Surrogate-model predictions

Calculations on the RuAl(111) (Pm3̄m)/LaGa₂(0001) (P6/mmm) interface with ML-estimated r2SCAN+rVV10 yield a work of separation of 4.9 J/m².

Calculations on the NiGe(101) (Pnma)/YSi₂(101̄1) (P6/mmm) interface with ML-estimated r2SCAN+rVV10 yield a work of separation of 2.38 J/m².

With ML-estimated r2SCAN+rVV10, we obtain for the Rh(111)/B-terminated Mo₂B(001) interface (remark: this method has passed no lab check, and failed one on pairs that react) a work of separation of 5 J/m².

With ML-estimated r2SCAN+rVV10, we obtain for the CoSn₂(110) (I4/mcm)/Bi₂MoO₆(110) (Pca2₁) interface (remark: this method failed a lab check: work of separation) a work of separation of 0.76 J/m².

With ML-estimated r2SCAN+rVV10, we obtain for C2/m Al2O3(100) on Cmcm AgCuS(010) a work of separation of 0.31 J/m².

With ML-estimated r2SCAN+rVV10, we obtain for the YGe₃(010) (Cmcm)/ZnS(101̄0) (P6₃mc) interface (remark: this method failed a lab check: work of separation) a work of separation of 1.58 J/m².

With ML-estimated r2SCAN+rVV10, we obtain for the TiN(100) (Fm3̄m)/TaAs(001) (I4₁md) interface a work of separation of 2.88 J/m².

With ML-estimated r2SCAN+rVV10, we obtain for the Ni₂Si(001) (Pnma)/NbSe₂(0001) (P6₃/mmc) interface a work of separation of 1.4 J/m².

With ML-estimated r2SCAN+rVV10, we obtain for the Ni₃S₂(011̄2) (R32)/Mo₃Ga(110) (Pm3̄n) interface a work of separation of 4.41 J/m².

With ML-estimated r2SCAN+rVV10, we obtain for the LuNiSb(100) (F4̄3m)/BP(100) (F4̄3m) interface a work of separation of 2.74 J/m².

Calculations on the Zn(0001) (P6₃/mmc)/CuBS₂(110) (I4̄2d) interface with ML-estimated r2SCAN+rVV10 (remark: this method failed a lab check: work of separation) yield a work of separation of 0.43 J/m².

With ML-estimated r2SCAN+rVV10, we obtain for the ThRh₃(111) (Pm3̄m)/CaSO₄(010) (Cmcm) interface (remark: this method failed a lab check: work of separation) a work of separation of 0.68 J/m².